Machine-learning estimates, not calculations

{"compound": "face-centered cubic Au(110) grown on monoclinic XeF4(10-2)", "method": "ML-r2SCAN+rVV10", "remark": "this method failed a lab check: work of separation", "W_sep [J/m^2]": 1}
{"compound": "Ce(001)/C-ended antiperovskite-type Ti3AlC(111)", "method": "ML-r2SCAN+rVV10", "remark": "this method has passed no lab check, and failed one on pairs that react", "W_sep [J/m^2]": 3.4}
{"compound": "cubic ScAs(100) grown on cubic VFeSb(100)", "method": "ML-r2SCAN+rVV10", "remark": "this method failed a lab check: work of separation", "W_sep [J/m^2]": 2.7}
{"compound": "P63/mmc Al5C3N(0001) on Fm-3m SrCl2(111)", "method": "ML-r2SCAN+rVV10", "W_sep [J/m^2]": 0.3}
{"compound": "cubic CsPbCl3(100) grown on cubic AlAs(100)", "method": "ML-r2SCAN+rVV10", "W_sep [J/m^2]": 1.2}
{"compound": "delafossite PtCoO2(0001) grown on trigonal V6C5(0001)", "method": "ML-r2SCAN+rVV10", "W_sep [J/m^2]": 6.8}
{"compound": "Zn(0001)/ζ-Fe2N-type Mo2C(110)", "method": "ML-r2SCAN+rVV10", "remark": "this method has passed no lab check, and failed one on pairs that react", "W_sep [J/m^2]": 3.1}
{"compound": "Fe2P-type Pd2Si(10-10) grown on orthorhombic MgGeN2(100)", "method": "ML-r2SCAN+rVV10", "remark": "this method failed a lab check: work of separation", "W_sep [J/m^2]": 2.4}
{"compound": "orthorhombic Na3AgO2(001) grown on orthorhombic Bi2SiO5(100)", "method": "ML-r2SCAN+rVV10", "W_sep [J/m^2]": 0.7}
{"compound": "Cmcm HfSi2(010) on R-3c Ga2O3(01-12)", "method": "ML-r2SCAN+rVV10", "remark": "this method failed a lab check: work of separation", "W_sep [J/m^2]": 2.7}
{"compound": "hexagonal V2AlC(0001) grown on hexagonal PbI2(0001)", "method": "ML-r2SCAN+rVV10", "remark": "this method failed a lab check: work of separation", "W_sep [J/m^2]": 1.2}
{"compound": "cubic TiRu(100) grown on monoclinic Ni3Sn4(001)", "method": "ML-r2SCAN+rVV10", "W_sep [J/m^2]": 3.3}
{"compound": "Ce(001)/wurtzite-type BeO(10−10)", "method": "ML-r2SCAN+rVV10", "remark": "this method failed a lab check: a work of adhesion's change between two substrates", "W_sep [J/m^2]": 0.9}
{"compound": "cubic BaNbO3(100) grown on orthorhombic WP2(010)", "method": "ML-r2SCAN+rVV10", "W_sep [J/m^2]": 1.6}
{"compound": "tetragonal FePd(101) grown on orthorhombic NiGe(101)", "method": "ML-r2SCAN+rVV10", "W_sep [J/m^2]": 3.1}
{"compound": "I41md NbP(101) on P63/mmc YSF(0001)", "method": "ML-r2SCAN+rVV10", "remark": "this method failed a lab check: work of separation", "W_sep [J/m^2]": 0.9}
{"compound": "P-3m1 Ti2O(10-10) on Pnma Sn2S3(001)", "method": "ML-r2SCAN+rVV10", "remark": "this method failed a lab check: work of separation", "W_sep [J/m^2]": 3.6}
{"compound": "P63/mmc Ho(0001) on P-3m1 ZrS2(0001)", "method": "ML-r2SCAN+rVV10", "remark": "this method failed a lab check: work of separation", "W_sep [J/m^2]": 2.8}
{"compound": "orthorhombic KAuO2(011) grown on tetragonal Bi2O2Te(101)", "method": "ML-r2SCAN+rVV10", "W_sep [J/m^2]": 0.6}
{"compound": "Fe(110)/TiAl-ended antiperovskite-type Ti3AlN(001)", "method": "ML-r2SCAN+rVV10", "remark": "this method has passed no lab check, and failed one on pairs that react", "W_sep [J/m^2]": 3.7}
{"compound": "cubic SrHg(100) grown on cubic LaAlO3(110)", "method": "ML-r2SCAN+rVV10", "remark": "this method failed a lab check: work of separation", "W_sep [J/m^2]": 1.2}
{"compound": "Cu3Au(111)/orthorhombic perovskite-type YAlO3(100)", "method": "ML-r2SCAN+rVV10", "remark": "this method failed a lab check: a work of adhesion's change between two substrates", "W_sep [J/m^2]": 1}
{"compound": "Pt(001) on Ta-ended TaN(10−12) (tungsten carbide structure)", "method": "ML-r2SCAN+rVV10", "remark": "this method has passed no lab check, and failed one on pairs that react", "W_sep [J/m^2]": 5.9}
{"compound": "tetragonal HfSiS(001) grown on orthorhombic YSi(111)", "method": "ML-r2SCAN+rVV10", "W_sep [J/m^2]": 0.9}